MnPt5As [P4/mmm] by ML-r2SCAN -> Poisson's ratio σ 0.340
Ni9Pt3Rh5W [Cmmm] by ML-r2SCAN -> Poisson's ratio σ 0.307
Sb3MnAl2 [P4/mmm] by ML-r2SCAN -> Poisson's ratio σ 0.317
Ca5As3F [I4/mcm] by ML-r²SCAN+rVV10 -> Poisson's ratio σ 0.228
Mg8Ga15Ru3Au4 [P-6m2] by ML-r2SCAN -> Poisson's ratio σ 0.316
B3O [P63/mcm] by ML-r2SCAN -> Poisson's ratio σ 0.171
Nb8C [P42/mnm] by ML-r2SCAN -> Poisson's ratio σ 0.390
RuSn2Al3 [P4/mmm] by ML-r2SCAN -> Poisson's ratio σ 0.307
SnNb2Al2 [P4/mbm] by ML-r2SCAN -> Poisson's ratio σ 0.252
HoZrAl2BiSb [Pnma] by ML-r2SCAN -> Poisson's ratio σ 0.250
Ca3ZnNi3B4C3 [P4/mmm] by ML-r2SCAN -> Poisson's ratio σ 0.272
BiIn2YbO6 [R3] by ML-r²SCAN+U -> Poisson's ratio σ 0.327
HgIrTe2 [R-3m] by ML-r²SCAN+rVV10 -> Poisson's ratio σ 0.372
NbPd6Sc [P4/mmm] by ML-r2SCAN -> Poisson's ratio σ 0.298
FeP2O4 [Cmcm] by ML-r²SCAN+U -> Poisson's ratio σ 0.329
Tl2Se5 [Cc] by ML-r²SCAN+rVV10 -> Poisson's ratio σ 0.329